Calculated results with some random noise added

Compound	System	Method	Association energy (positive means attraction) for Sc_Hf′ + Sn_Hf× -> (Sc_Hf-Sn_Hf)′ [eV]
monoclinic HfO₂	Sc–Sn defect pair (Sc_Hf–Sn_Hf)	approximate hybrid DFT (HSE06)	-0.14